Estimates for ideal, clean interfaces

1. fcc nickel(100)/cubic boron arsenide (100) interface: estimated r²SCAN+rVV10 (remark: this method failed a lab check: work of separation) work of separation 4.01 J/m²
2. half-Heusler YNiSb(110)/cubic praseodymium nitride (100) interface: estimated r²SCAN+rVV10 work of separation 1.25 J/m²
3. β-Mo$_{2}$N(100)/tetragonal AlInAs$_{2}$(001) [zincblende (100)] interface: estimated r²SCAN+rVV10 (remark: this method failed a lab check: work of separation) work of separation 1.66 J/m²
4. CaCu5-type YCo$_{5}$(0001)/hexagonal Ta$_{3}$AlC$_{2}$(0001) interface: estimated r²SCAN+rVV10 work of separation 5.03 J/m²
5. fcc silver(100)/cubic cobalt chromite (110) interface: estimated r²SCAN+rVV10 (remark: this method failed a lab check: work of separation) work of separation 1.33 J/m²
6. α-SnWO$_{4}$(010)/cubic barium magnesium tungstate (111) interface: estimated r²SCAN+rVV10 work of separation 1.14 J/m²
7. tetragonal dihafnium silicide (001)/cubic cobalt disilicide (111) interface: estimated r²SCAN+rVV10 work of separation 4.15 J/m²
8. orthorhombic hafnium disilicide (001)/D03 triiron silicide (100) interface: estimated r²SCAN+rVV10 work of separation 3.89 J/m²
9. triclinic HZO(101) [baddeleyite (-101)]/orthorhombic InGaN$_{2}$(010) [wurtzite (10-10)] interface: estimated r²SCAN+rVV10 work of separation 2.1 J/m²
10. tetragonal Ga$_{2}$AsP(112) [zincblende (110)]/antifluorite magnesium silicide (110) interface: estimated r²SCAN+rVV10 work of separation 1.13 J/m²
11. Fm-3m VN(100) on F-43m BeTe(110): estimated r²SCAN+rVV10 (remark: this method failed a lab check: work of separation) work of separation 0.44 J/m²
12. R-3m RbLuSe2(10-14) on Pnma TlAgTe(101): estimated r²SCAN+rVV10 work of separation 0.47 J/m²